orthorhombic Ga1 P1 S2 Y4 in Pmm2 / ML-DFT-r2SCAN / estimated band gap: 0.0 eV
a-Al2O3-ZrO2-MgO (23.4 mol% ZrO2 and 20.3 mol% MgO, balance Al2O3) / ML-r2SCAN+rVV10 (remark: a learned potential made the glass) / formation energy: -3.3 eV/atom